Estimated by a model fitted to DFT

estimated r2SCAN gives Bi_C + V_C complex in charge state +2 in 4H-SiC a migration barrier of 6.39 eV.